Surrogate-model predictions

According to ML-estimated HSE06, one Fe atom in an interstitial position and substitutional C on the O site on neighbouring sites in HfO2 [Pca21] has an energy gain upon C_O(-1) + Fe_i(+1) → C_O–Fe_i(0) of 1.88 eV.

According to ML-predicted HSE06, a complex of a Sc_Si substitution and Te at a C site in 4H-SiC (remark: shallow levels aren't counted) has a +2/+1 level relative to the VBM of 0.05 eV.

According to surrogate HSE06, Ge on the Al sublattice and an empty Al lattice site on neighbouring sites in θ-Al2O3 [C2/m] has a binding energy at E_F = the valence band's top of -0.9 eV.